At the ML-HSE06 + SOC level, the InAs/In0.0625Al0.5Ga0.4375Sb heterojunction grown on In0.375Al0.625Sb(110) (remark: this method failed a lab check) shows a conduction-band offset (In0.0625Al0.5Ga0.4375Sb minus InAs) of 1.33 eV.
According to ML-HSE06 + SOC, the InP0.5As0.5/Al0.9375In0.0625As heterojunction grown on In0.5Al0.5As(001) (remark: this method failed a lab check) has a conduction-band offset (In0.0625Al0.9375As minus InAs0.5P0.5) of 0.61 eV.